Estimated by a model fitted to DFT

{"compound": "Pm-3m ZrRu(110) on Fm-3m Ir2P(110)", "method": "ML-estimated r2SCAN+rVV10", "work of separation (WoS) [J/m^2]": 4.52}
{"compound": "Na(111) [Im3̄m]/TaRu(111) [P4/mmm] stack", "method": "ML-estimated r2SCAN+rVV10", "work of separation (WoS) [J/m^2]": 1.76}
{"compound": "VB₂(101̄1) [P6/mmm]/FeSi₂(110) [Cmce] stack", "method": "ML-estimated r2SCAN+rVV10", "remark": "this method failed a lab check: work of separation", "work of separation (WoS) [J/m^2]": 3.03}
{"compound": "Cu₂SnTe₃(010) [Imm2]/La₂O₂S(0001) [P3̄m1] stack", "method": "ML-estimated r2SCAN+rVV10", "remark": "this method failed a lab check: work of separation", "work of separation (WoS) [J/m^2]": 0.37}
{"compound": "MgF₂(100) with a Re(0001) overlayer", "method": "ML-estimated r2SCAN+rVV10", "remark": "this method failed a lab check: a work of adhesion's change between two substrates", "interfacial cleavage energy [J/m^2]": 0.46}
{"compound": "SrO(110) with an Al(001) overlayer", "method": "ML-estimated r2SCAN+rVV10", "remark": "this method failed a lab check: a work of adhesion's change between two substrates", "interfacial cleavage energy [J/m^2]": 1.6}
{"compound": "Sr₃GeO(100) [Pnma]/TiS₃(001) [P2₁/m] stack", "method": "ML-estimated r2SCAN+rVV10", "work of separation (WoS) [J/m^2]": 1.36}
{"compound": "MgPd(111) [Pm3̄m]/PaOBr₃(101̄) [C2/m] stack", "method": "ML-estimated r2SCAN+rVV10", "remark": "this method failed a lab check: work of separation", "work of separation (WoS) [J/m^2]": 0.53}
{"compound": "Mo₃Si(110) [Pm3̄n]/Ge(110) [Fd3̄m] stack", "method": "ML-estimated r2SCAN+rVV10", "remark": "this method failed a lab check: work of separation", "work of separation (WoS) [J/m^2]": 3.92}
{"compound": "Ru(0001) [P6₃/mmc]/FeCo(110) [Pm3̄m] stack", "method": "ML-estimated r2SCAN+rVV10", "work of separation (WoS) [J/m^2]": 5.26}
{"compound": "NdTe(100) [Fm3̄m]/TaN(112̄0) [P6̄2m] stack", "method": "ML-estimated r2SCAN+rVV10", "work of separation (WoS) [J/m^2]": 1.73}
{"compound": "Ru(101̄1) [P6₃/mmc]/ThTe(111) [Pm3̄m] stack", "method": "ML-estimated r2SCAN+rVV10", "work of separation (WoS) [J/m^2]": 3.8}
{"compound": "TiC(100) [Fm3̄m]/SiO₂(001) [I4̄2d] stack", "method": "ML-estimated r2SCAN+rVV10", "remark": "this method failed a lab check: work of separation", "work of separation (WoS) [J/m^2]": 1.68}
{"compound": "Hf₃Ge(100) [P4₂/n]/Co(100) [Fm3̄m] stack", "method": "ML-estimated r2SCAN+rVV10", "work of separation (WoS) [J/m^2]": 4.06}
{"compound": "Pt₂B(0001) [P6₃/mmc]/LaYO₃(110) [Pnma] stack", "method": "ML-estimated r2SCAN+rVV10", "remark": "this method failed a lab check: work of separation", "work of separation (WoS) [J/m^2]": 1.58}
{"compound": "Sc(0001) on CaO(110) (rock salt structure)", "method": "ML-estimated r2SCAN+rVV10", "remark": "this method failed a lab check: a work of adhesion's change between two substrates", "interfacial cleavage energy [J/m^2]": 1.86}